Task: estimate the ML-r²SCAN+rVV10 with HSE06 band edges result for Ni (001) on top of Y₂O₃ (110) (bixbyite structure).
Answer: n-type Schottky barrier height 2.32 eV

Task: estimate the ML-r²SCAN+rVV10 with HSE06 band edges result for Rh (111) on top of Sr-terminated SrHfO₃ (101) (orthorhombic perovskite structure).
Answer: n-type Schottky barrier height 2.91 eV

Q: What does ML-r²SCAN+rVV10 with HSE06 band edges give for Pt (111) on top of BeO (101̄0) (wurtzite structure)?
A: The n-type Schottky barrier height is 6.16 eV.

Q: What does ML-r²SCAN+rVV10 with HSE06 band edges give for Cu (111) on top of Si₃N₄ (0001) (β-silicon nitride structure)?
A: The n-type Schottky barrier height is 3.81 eV.

Task: estimate the ML-r²SCAN+rVV10 with HSE06 band edges result for Ni (111) on top of BP (110) (zinc blende structure).
Answer: n-type Schottky barrier height 1.37 eV

Q: What does ML-r²SCAN+rVV10 with HSE06 band edges give for Pt (111) on top of C (001) (diamond structure)?
A: The n-type Schottky barrier height is 4.47 eV.

Task: estimate the ML-r²SCAN+rVV10 with HSE06 band edges result for Ag (111) on top of LaOCl (001) (matlockite structure).
Answer: n-type Schottky barrier height 1.64 eV

Q: What does ML-r²SCAN+rVV10 with HSE06 band edges give for Rh(001) on ZrO2(101) (tetragonal zirconia structure)?
A: The n-type Schottky barrier height is 2.27 eV.

Q: What does ML-r²SCAN+rVV10 with HSE06 band edges give for Au (001) on top of SnO (001) (litharge structure)?
A: The n-type Schottky barrier height is -0.26 eV.

Q: What does ML-r²SCAN+rVV10 with HSE06 band edges give for Zn(0001) on NaF(001) (rock salt structure)?
A: The n-type Schottky barrier height is 3.72 eV.

Q: What does ML-r²SCAN+rVV10 with HSE06 band edges give for Tl(0001) on Nb2O5(111) (B-type pentoxide structure)?
A: The n-type Schottky barrier height is 0.50 eV.

Q: What does ML-r²SCAN+rVV10 with HSE06 band edges give for Pd (001) on top of MgF₂ (101) (rutile structure)?
A: The n-type Schottky barrier height is 3.79 eV.

Q: What does ML-r²SCAN+rVV10 with HSE06 band edges give for CuAu (101) on top of CdF₂ (111) (fluorite structure)?
A: The n-type Schottky barrier height is 0.71 eV.

Task: estimate the ML-r²SCAN+rVV10 with HSE06 band edges result for Na (110) on top of ZnWO₄ (010) (wolframite structure).
Answer: n-type Schottky barrier height 0.22 eV

Q: What does ML-r²SCAN+rVV10 with HSE06 band edges give for Be (0001) on top of CaF₂ (111) (fluorite structure)?
A: The n-type Schottky barrier height is 3.96 eV.

Q: What does ML-r²SCAN+rVV10 with HSE06 band edges give for W (110) on top of GeO₂ (110) (rutile structure)?
A: The n-type Schottky barrier height is 0.77 eV.

Task: estimate the ML-r²SCAN+rVV10 with HSE06 band edges result for Ta (110) on top of B₂O₃ (011̄1) (trigonal boria structure).
Answer: n-type Schottky barrier height 3.28 eV

Task: estimate the ML-r²SCAN+rVV10 with HSE06 band edges result for CuZn (110) on top of Sr-terminated SrZrO₃ (101) (orthorhombic perovskite structure).
Answer: n-type Schottky barrier height 1.91 eV

Task: estimate the ML-r²SCAN+rVV10 with HSE06 band edges result for Sr(001) on SrO(001) (rock salt structure).
Answer: n-type Schottky barrier height 0.74 eV

Q: What does ML-r²SCAN+rVV10 with HSE06 band edges give for Zn (0001) on top of ZrO2-terminated BaZrO₃ (001) (cubic perovskite structure)?
A: The n-type Schottky barrier height is 1.59 eV.

Q: What does ML-r²SCAN+rVV10 with HSE06 band edges give for NiAl (110) on top of SrHfO₃ (001) (orthorhombic perovskite structure)?
A: The n-type Schottky barrier height is 1.93 eV.

Q: What does ML-r²SCAN+rVV10 with HSE06 band edges give for Ta (110) on top of LaAlO₃ (101̄0) (rhombohedral perovskite structure)?
A: The n-type Schottky barrier height is 1.38 eV.

Task: estimate the ML-r²SCAN+rVV10 with HSE06 band edges result for Zn (0001) on top of K-terminated KMgF₃ (001) (cubic perovskite structure).
Answer: n-type Schottky barrier height 4.86 eV

Task: estimate the ML-r²SCAN+rVV10 with HSE06 band edges result for Cd (0001) on top of LaAlO₃ (101̄4) (rhombohedral perovskite structure).
Answer: n-type Schottky barrier height 1.25 eV

Task: estimate the ML-r²SCAN+rVV10 with HSE06 band edges result for Sn(100) on SrO(110) (rock salt structure).
Answer: n-type Schottky barrier height 1.27 eV

Task: estimate the ML-r²SCAN+rVV10 with HSE06 band edges result for Ir (111) on top of SrO-terminated SrTiO₃ (001) (cubic perovskite structure).
Answer: n-type Schottky barrier height 1.84 eV

Q: What does ML-r²SCAN+rVV10 with HSE06 band edges give for Cr(110) on NaTaO3(120) (orthorhombic perovskite structure)?
A: The n-type Schottky barrier height is 0.00 eV.

Task: estimate the ML-r²SCAN+rVV10 with HSE06 band edges result for La (001) on top of SrO (110) (rock salt structure).
Answer: n-type Schottky barrier height 0.50 eV

Task: estimate the ML-r²SCAN+rVV10 with HSE06 band edges result for Ta (110) on top of Na₂O (111) (antifluorite structure).
Answer: n-type Schottky barrier height 2.33 eV

Task: estimate the ML-r²SCAN+rVV10 with HSE06 band edges result for Au (001) on top of Na₂O (111) (antifluorite structure).
Answer: n-type Schottky barrier height 2.60 eV

Task: estimate the ML-r²SCAN+rVV10 with HSE06 band edges result for Cd (0001) on top of Y₂Si₂O₇ (110) (thortveitite structure).
Answer: n-type Schottky barrier height 2.41 eV

Q: What does ML-r²SCAN+rVV10 with HSE06 band edges give for CuPd (110) on top of KBr (001) (rock salt structure)?
A: The n-type Schottky barrier height is 2.36 eV.